Surrogate-model predictions

wurtzite AlN, vacancy-assisted diffusion of substitutional Mo on Al sites, -3 charge state | ML-estimated HSE06 | migration barrier: 2.92 eV
monoclinic HfO$_2$ (#14), nearest-neighbor F$_\text{O}$–La$_\text{Hf}$ pair | surrogate HSE06 | binding energy (positive if they attract) (F_O(+1) + La_Hf(0) → F_O–La_Hf(+1)): 0.33 eV
zinc-blende SiC, nearest-neighbor Cl$_\text{C}$–N$_\text{C}$ pair | estimated HSE06 | binding energy (positive if they attract) (Cl_C(+3) + N_C(+1) → Cl_C–N_C(+4)): -1.35 eV
ZrO2 (P42/nmc), Cu migration by the interstitial mechanism, tetragonal, charge 0 | estimated r²SCAN | migration barrier: 1.47 eV
C (Fd-3m), N on C's site next to interstitial Cl | estimated HSE06 | binding energy (positive if they attract) (Fermi level at the conduction band's bottom): 2.23 eV
monoclinic HfZrO$_4$ (#7), nearest-neighbor Si$_\text{Zr}$–Zn$_\text{Hf}$ pair, ordered mixed crystal | surrogate HSE06 | binding energy (positive if they attract) (Si_Zr(0) + Zn_Hf(-1) → Si_Zr–Zn_Hf(-1)): 0.77 eV
α-Al2O3 (R-3c), Y on Al's site next to interstitial N | surrogate HSE06 (remark: shallow levels aren't counted) | transition level above valence band (+3/+2): 0.36 eV
hexagonal La$_2$O$_3$, nearest-neighbor Mo$_\text{La}$–F$_\text{i}$ pair | estimated HSE06 (remark: shallow levels aren't counted) | transition level above valence band (-1/-2): 4.43 eV
HfSiO4 (I41/amd), Cd on Hf's site next to Mg on Hf's site | estimated HSE06 | binding energy (positive if they attract) (Cd_Hf(-1) + Mg_Hf(-1) → Cd_Hf–Mg_Hf(-2)): 0.49 eV
h-BN (P63/mmc), Ti on B's site next to Zn on B's site | ML-predicted HSE06 | binding energy (positive if they attract) (Fermi level at the valence band's top): 0.33 eV
diamond-cubic Si, vacancy-assisted diffusion of substitutional Ag on Si sites, -1 charge state | ML-r²SCAN | migration barrier: 1.85 eV
rutile TiO$_2$, nearest-neighbor Si$_\text{Ti}$–H$_\text{i}$ pair | ML-estimated HSE06 | binding energy (positive if they attract) (between neutral defects): 0.16 eV
quartz (SiO$_2$) (#154), nearest-neighbor Na$_\text{Si}$–Cu$_\text{i}$ pair | ML-estimated HSE06 | binding energy (positive if they attract) (Na_Si(-3) + Cu_i(+1) → Na_Si–Cu_i(-2)): 3.42 eV
beta-Si3N4 (P63/m), Sb on Si's site next to interstitial Li | estimated HSE06 | binding energy (positive if they attract) (Sb_Si(+1) + Li_i(+1) → Sb_Si–Li_i(+2)): -0.54 eV
Ga2O3 (C2/m), Mn migration by the interstitial mechanism, β-phase, charge +1 | ML-estimated r²SCAN | migration barrier: 0.29 eV